# Estimates from a network trained on simulations for real and hypothetical materials

We ran ML-r2SCAN+rVV10 on Zn2NiMo6Se6S12 (P1) (at 300 K) and found that its κ$_{lat}$ without phonon-isotope scattering is 12.1 W/mK.
When CaAg$_{3}$Au$_{2}$F$_{11}$ (P2$_{1}$/c) (absolute temperature 300 K) is calculated with ML-DFT (r2SCAN), the κ$_{lat}$ without phonon-isotope scattering is 0.69 W/mK.
We ran ML-r2SCAN+U on nickel tantalate (Pbcn) (absolute temperature 300 K) and found that its κ$_{lat}$ without phonon-isotope scattering is 7.0 W/mK.
We ran ML-DFT (r2SCAN) on hafnium germanate (I4$_{1}$/amd) (temperature: 300) and found that its Tr(κ$_{L}$)/3 of the isotopically pure material at 300 K (BTE, r2SCAN functional) is 13.3 W/mK.
We ran ML-DFT (r2SCAN) on MgGa2GeN4 (I-42m) (temperature: 300) and found that its Tr(κ$_{L}$)/3 of the isotopically pure material at 300 K (BTE, r2SCAN functional) is 103 W/mK.
When CaAl$_{2}$Ge$_{2}$As$_{2}$ (Pc) (temperature: 300) is calculated with ML-DFT (r2SCAN), the Tr(κ$_{L}$)/3 of the isotopically pure material at 300 K (BTE, r2SCAN functional) is 5.6 W/mK.
When Ga$_{5}$Fe$_{3}$O$_{12}$ (P1) (temperature: 300) is calculated with ML-DFT (r2SCAN), the Tr(κ$_{L}$)/3 of the isotopically pure material at 300 K (BTE, r2SCAN functional) is 9.3 W/mK.
We ran ML-DFT (r2SCAN) on NdAl3(BO3)4 (C2/c) (at 300 K) and found that its κ$_{lat}$ without phonon-isotope scattering is 7.9 W/mK.
When Pr$_{3}$MoO$_{6}$(BO$_{3}$) (P6$_{3}$) (absolute temperature 300 K) is calculated with ML-DFT (r2SCAN), the κ$_{lat}$ without phonon-isotope scattering is 2.26 W/mK.
We ran ML-DFT (r2SCAN) on Cs$_{14}$NbPt$_{7}$Cl$_{21}$F$_{11}$ (C2) (absolute temperature 300 K) and found that its κ$_{lat}$ without phonon-isotope scattering is 0.33 W/mK.
We ran ML-DFT (r2SCAN) on SrB2C2 (P42/mmc) (at 300 K) and found that its κ$_{lat}$ without phonon-isotope scattering is 42 W/mK.
We ran ML-DFT (r2SCAN) on yttrium heptatantalate (P-6c2) and found that its Tr(κ$_{L}$)/3 of the isotopically pure material at 300 K (BTE, r2SCAN functional) is 2.10 W/mK.
When Zr$_{2}$Pt$_{2}$GaSb (I-42d) (absolute temperature 300 K) is calculated with ML-DFT (r2SCAN), the κ$_{lat}$ without phonon-isotope scattering is 12.0 W/mK.
We ran ML-r2SCAN+rVV10 on AgGaS2 (I-42d) and found that its Tr(κ$_{L}$)/3 of the isotopically pure material at 300 K (BTE, r2SCAN functional) is 0.93 W/mK.
When Pt$_{2}$Sb$_{2}$S$_{7}$ (Imm2) (absolute temperature 300 K) is calculated with ML-r2SCAN+rVV10, the κ$_{lat}$ without phonon-isotope scattering is 4.1 W/mK.
We ran ML-DFT (r2SCAN) on K$_{2}$P$_{2}$S$_{5}$ (Pbcn) (temperature: 300) and found that its Tr(κ$_{L}$)/3 of the isotopically pure material at 300 K (BTE, r2SCAN functional) is 0.49 W/mK.
When Tl$_{2}$(IO$_{3}$)$_{3}$ (P-1) (absolute temperature 300 K) is calculated with ML-DFT (r2SCAN), the κ$_{lat}$ without phonon-isotope scattering is 0.68 W/mK.
We ran ML-DFT (r2SCAN) on CdGa$_{18}$P$_{18}$S (R3) (absolute temperature 300 K) and found that its κ$_{lat}$ without phonon-isotope scattering is 33 W/mK.
When MgSiAsP (Cc) (temperature: 300) is calculated with ML-DFT (r2SCAN), the Tr(κ$_{L}$)/3 of the isotopically pure material at 300 K (BTE, r2SCAN functional) is 18.4 W/mK.
We ran ML-DFT (r2SCAN) on BaZrGeO5 (C2/c) (at 300 K) and found that its κ$_{lat}$ without phonon-isotope scattering is 2.96 W/mK.
We ran ML-r2SCAN+rVV10 on Al$_{2}$CrMoS$_{6}$ (C2/c) (temperature: 300) and found that its Tr(κ$_{L}$)/3 of the isotopically pure material at 300 K (BTE, r2SCAN functional) is 12.5 W/mK.
We ran ML-DFT (r2SCAN) on ordered Rb$_{0.5}$Li$_{0.5}$NO$_{3}$ (I-42d) (absolute temperature 300 K) and found that its κ$_{lat}$ without phonon-isotope scattering is 0.71 W/mK.
We ran ML-r2SCAN+rVV10 on BeGa$_{2}$SiN$_{4}$ (Pc) and found that its Tr(κ$_{L}$)/3 of the isotopically pure material at 300 K (BTE, r2SCAN functional) is 83 W/mK.
We ran ML-DFT (r2SCAN) on ruthenium diselenide (Pnnm) (absolute temperature 300 K) and found that its κ$_{lat}$ without phonon-isotope scattering is 31.8 W/mK.